Surrogate-model predictions

{"formula": "Sb2Te(0001) on top of Cs2TeBr6(111)", "xc": "surrogate r²SCAN+rVV10", "remark": "this method failed a lab check: work of separation", "work of separation W_sep [J/m²]": 0.22}
{"formula": "ScAl3(110) on top of NaN3(11-20)", "xc": "surrogate r²SCAN+rVV10", "remark": "this method failed a lab check: work of separation", "work of separation W_sep [J/m²]": 0.85}
{"formula": "SrCu2O2(100) on top of ZnPtF6(01-12)", "xc": "surrogate r²SCAN+rVV10", "work of separation W_sep [J/m²]": 1.11}
{"formula": "LiTl(110) on top of ZrCoBi(100)", "xc": "surrogate r²SCAN+rVV10", "remark": "this method failed a lab check: work of separation", "work of separation W_sep [J/m²]": 1.54}